Q: What does ML-r²SCAN+U give for FeNaAsPO₇ (P1, No. 1)?
A: The bulk modulus is 98 GPa.

Task: estimate the ML-r²SCAN+D3 result for a-Ge₀.₅S₀.₅ (remark: a learned potential made the glass).
Answer: predicted gap without tail states 1.70 eV

Task: estimate the ML-r2SCAN meta-GGA result for Ga₂MgSiO₆ (P1̄, No. 2).
Answer: mean electron effective mass 0.38 m_e

Q: What does ML-r²SCAN+rVV10 give for the interface between Au (111) and Al-terminated Ta₂AlC (0001) (remark: this method failed a lab check)?
A: The work of separation is 3.28 J/m².

Task: estimate the ML-r2SCAN meta-GGA result for Cu₂Ta₄Ca₂BaO₁₄ (Pmmn, No. 59).
Answer: mean electron effective mass 0.71 m_e

Task: estimate the ML-r2SCAN meta-GGA result for a (130)-oriented surface of ZnPt₃B (Cmcm, No. 63).
Answer: work function 5.18 eV

Q: What does an ML model of a dielectric-dependent hybrid + spin-orbit coupling give for AgNbO3/KNbO3 on Sr0.5Ca0.5HfO3(001) (remark: this method failed a lab check)?
A: The electron barrier from the first layer into the second is 0.03 eV.

Task: estimate the ML-r²SCAN with HSE06 band edges result for CdZnTe₂ (001) contacted by AuIn₂ (remark: this method failed a lab check).
Answer: electron barrier 0.63 eV

Task: estimate the ML model of a learned potential result for a-Al₀.₄₃Te₀.₃Y₀.₂₇O₁.₆₅.
Answer: density 4.31 g/cm³

Q: What does ML-r2SCAN meta-GGA give for Li2Bi2GaS5 (C2)?
A: The shear modulus is 15.3 GPa.

Q: What does ML-r2SCAN meta-GGA give for B₁₇Fe₆₃Ti₂₀ metallic glass (remark: a learned potential made the glass)?
A: The density is 6.66 g/cm³.

Q: What does ML-r2SCAN meta-GGA give for Sn₃ZnPd₄Sr₂ (P4̄m2, No. 115)?
A: The formation energy is -0.71 eV/atom.

Task: estimate the ML-r²SCAN with HSE06 band edges result for Ti on V's site in AgV2AsO8 (P21) (in the growth that favours it most) (remark: further charges may be stable).
Answer: formation energy with Fermi level in mid gap 1.33 eV

Task: estimate the ML-HSE06 hybrid DFT result for Tl₂SbAsO₈ (P2₁/c, No. 14).
Answer: predicted band gap 1.24 eV

Q: What does ML-r²SCAN+rVV10 give for TaSi₂ (0001) deposited on Ca₃SnO (100) (remark: this method failed a lab check)?
A: The work of separation is 1.64 J/m².

Task: estimate the ML-BEEF-vdW, on RPBE's structures result for the (101) surface of Hg8Pb (I4/mmm).
Answer: adsorption energy of O by BEEF-vdW 1.60 eV